Ru(10-10) [P6_3/mmc] covered by Sn(100) [I4_1/amd] by ML-r2SCAN+rVV10 (remark: this method failed a lab check) → separation work 3.4 J/m2
P21/c Ag2SiS3(001) on Fm-3m Cu(111), fit 2 by ML-r2SCAN+rVV10 (remark: this method failed a lab check) → separation work 1.3 J/m2
Fm-3m KF(100) on P3121 GaAsO4(0001) by ML-r2SCAN+rVV10 (remark: this method failed a lab check) → separation work 0.9 J/m2
InP(110) [F-43m] covered by La(0001) [P6_3/mmc] by ML-r2SCAN+rVV10 (remark: this method failed a lab check) → separation work 2.2 J/m2
ZrO2(111) [Fm-3m] covered by MgCu2(110) [Fd-3m] by ML-r2SCAN+rVV10 (remark: this method failed a lab check) → separation work 1.2 J/m2
MoTe2(0001) [P6_3/mmc] covered by VTc(100) [Pm-3m] by ML-r2SCAN+rVV10 (remark: this method failed a lab check) → separation work 1.8 J/m2
R-3m LaCuO2(11-20) on P63/mmc CuS(0001) by ML-r2SCAN+rVV10 (remark: this method failed a lab check) → separation work 1.1 J/m2
PbCl2(100) [Pnma] covered by KCl(100) [Fm-3m], coincidence cell 3 by ML-r2SCAN+rVV10 (remark: this method failed a lab check) → separation work 0.2 J/m2